{"compound": "Tl4Ta2S11 (010)", "space_group": "C2", "method": "ML-r2SCAN", "γ_surf [J m-2]": 0.1}
{"compound": "Rh5Zn2In5 (100)", "space_group": "Pmn2_1", "method": "ML-r²SCAN+rVV10", "γ_surf [J m-2]": 1.4}
{"compound": "Hg4MnTe5 (100)", "space_group": "I-4", "method": "ML-r2SCAN", "ionisation energy [eV]": 5.2}
{"compound": "beryllium sulfide (BeS)", "space_group": "F-43m", "system": "Cl(S)", "method": "ML-r²SCAN with HSE06 band edges", "remark": "further charges may be stable", "ε(+/0) − Ev [eV]": 4.0}
{"compound": "ScVPd6", "space_group": "P4/mmm", "method": "ML-r2SCAN", "free-carrier plasma frequency [eV]": 3.1}
{"compound": "Na3Li3BeO4", "space_group": "P6_3mc", "method": "ML-r²SCANh", "high-frequency dielectric constant": 2.6}
{"compound": "CaGaB4Ir6Au3", "space_group": "P6/mmm", "method": "ML-r²SCAN, quasi-harmonic to first order", "mean linear thermal expansion coefficient at 300 K from r2SCAN [10⁻⁶/K]": 8}
{"compound": "NaSb0.5Ta0.5O3/sodium antimonate heterojunction, pseudomorphic on AgTaO3(001)", "method": "an ML model of a dielectric-dependent hybrid with spin–orbit coupling", "remark": "this method failed a lab check", "CBO (NaSbO3 − NaTa0.5Sb0.5O3) [eV]": -2.2}
{"compound": "Pt3Sn/AlGaAs2(001) interface", "method": "ML-r²SCAN with HSE06 band edges", "remark": "this method failed a lab check", "electron barrier height [eV]": 0.9}
{"compound": "Y2Ga2Sn3Au3", "space_group": "Cmc2_1", "method": "ML-r2SCAN", "ρ(300 K) [micro-ohm cm]": 49}
{"compound": "C8H8F6N2O4S2", "space_group": "Cc", "method": "ML-r²SCAN+rVV10", "electron effective mass m* [m_0]": 5}
{"compound": "SrAgGaP2", "space_group": "C2/m", "method": "ML-r²SCAN+rVV10", "formation energy from the elements [eV per atom]": -0.7}
{"compound": "VIr/aluminum nitride (0001) interface", "method": "ML-r²SCAN with HSE06 band edges", "remark": "this method failed a lab check", "electron barrier height [eV]": 3.2}
{"compound": "In0.375Al0.375Ga0.25As/Al0.625Ga0.375As0.75P0.25 on Ge(110)", "method": "ML-HSE06 with spin–orbit coupling", "remark": "this method failed a lab check", "VBO (In0.375Al0.375Ga0.25As − Al0.625Ga0.375As0.75P0.25) [eV]": 0.4}
{"compound": "Pd5Ag3Au4", "space_group": "P-4m2", "method": "ML-PBEsol", "shear modulus μ [GPa]": 45}
{"compound": "Co3Fe on silica", "method": "ML-r2SCAN", "remark": "a learned potential made the glass", "work per unit area to separate the interface without relaxation [J m-2]": 1.1}
{"compound": "Sr2YGaPo5", "space_group": "Cmc21", "system": "(010) surface, from the bulk band edges", "method": "ML-r²SCAN+rVV10", "ionisation energy [eV]": 5.2}
{"compound": "Pb3GeO4 (010)", "space_group": "Pmn2_1", "method": "ML-r²SCAN+rVV10", "ionisation energy [eV]": 4.6}
{"compound": "YUO4", "space_group": "Fddd", "method": "ML-r2SCAN", "estimated electronic band gap [eV]": 0.8}
{"compound": "full-Heusler Co2CrGe (111)", "method": "ML-r2SCAN", "γ_surf [J m-2]": 2.6}
{"compound": "amorphous tungsten bismuth tantalum oxide (W0.67Bi0.27Ta0.06O2.565)", "method": "ML-r²SCAN with HSE06's shift", "remark": "a learned potential made the glass; this method failed a lab check", "estimated Tauc gap [eV]": 3.9}
{"compound": "rhenium (Re)", "space_group": "P6_3/mmc", "system": "Pt as a dilute alloying solute", "method": "ML-r2SCAN", "solution energy relative to the elemental solute [eV]": -0.4}
{"compound": "amorphous Ge41Si14Se45", "method": "ML-r2SCAN", "remark": "a learned potential made the glass", "zero-frequency dielectric constant": 16}
{"compound": "Sc4Fe7Ge6", "space_group": "Imm2", "method": "ML-r2SCAN", "mean linear CTE at 300 K [10⁻⁶/K]": 11}